# Values estimated by a neural network for real and hypothetical materials (not simulated directly)

| Formula | Method | Remark | Refractive index (633 nm) |
|---|---|---|---|
| non-crystalline In0.57Sn0.25Si0.14Hf0.04O1.715 | ML-r2SCAN with HSE06's shift | a learned potential made the glass; this method failed a lab check | 2.003 |
| amorphous Si43Hf32Al25 oxynitride with 50% N | ML-r2SCAN with HSE06's shift | a learned potential made the glass; this method failed a lab check | 2.045 |